Approximate values: calculated results with some random noise added.

[approximate HSE06+SOC] The hole barrier from the first layer into the second for In0.0625Al0.9375Sb/InAs on InAs(001) is 0.37 eV.
With exchange and correlation described by approximate HSE06+SOC, the hole barrier from the first layer into the second for ZnSeTe (37.5% Te)/HgMgSe (43.75% Hg), (001) orientation, at the in-plane lattice constant of Hg0.4375Mg0.5625Se is 0.70 eV.
The hole barrier from the first layer into the second obtained with approximate HSE06+SOC for AlSb/In0.6875Ga0.3125As0.8125Sb0.1875, (001) orientation, at the in-plane lattice constant of GaSb is 0.03 eV.
Estimated hole barrier from the first layer into the second for Si0.8125Ge0.15625Sn0.03125/Si, (001) orientation, at the in-plane lattice constant of Si (approximate HSE06+SOC): about 0.48 eV.
When La0.5Y0.5Al0.25In0.75O3/BaSn0.25Ti0.75O3, (001) orientation, at the in-plane lattice constant of La0.5Y0.5Al0.25In0.75O3 is treated with approximate dielectric-dependent hybrid+SOC, the hole barrier from the first layer into the second is about -0.12 eV.
With the approximate HSE06+SOC functional, the hole barrier from the first layer into the second for In0.5Ga0.5As0.8125P0.1875/In0.9375Al0.0625As0.4375P0.5625, (001) orientation, at the in-plane lattice constant of InP works out to 0.0 eV.
As for K0.5Na0.5TaO3/BiGa0.5Sc0.5O3, (001) orientation, at the in-plane lattice constant of SrTiO3, the hole barrier from the first layer into the second with approximate dielectric-dependent hybrid+SOC comes out at -0.99 eV.
Approximate HSE06+SOC predicts the hole barrier from the first layer into the second for CdSe/Hg0.625Cd0.375S0.8125Te0.1875, (001) orientation, at the in-plane lattice constant of GaSb to be about 0.07 eV.
For InAsP (56.25% P)/AlAsSb (37.5% Sb), (001) orientation, at the in-plane lattice constant of InP, we find the approximate HSE06+SOC hole barrier from the first layer into the second to be 0.2 eV.
Within approximate dielectric-dependent hybrid+SOC, the hole barrier from the first layer into the second for CaHf0.5Sn0.5O3/LaGaO3, (001) orientation, at the in-plane lattice constant of SrTiO3 comes to -0.53 eV.
What does approximate HSE06+SOC give for the hole barrier from the first layer into the second of In0.4375Al0.5625As0.0625P0.9375/Al0.4375Ga0.5625As on GaAs(001)? -0.48 eV.
[approximate HSE06+SOC] The hole barrier from the first layer into the second for Al0.0625Ga0.9375Sb/Al0.1875Ga0.8125Sb on InAs(001) is about 0.06 eV.
If approximate HSE06+SOC is used for InP/InAsP (81.25% P), (001) orientation, at the in-plane lattice constant of InP, the resulting hole barrier from the first layer into the second is -0.22 eV.
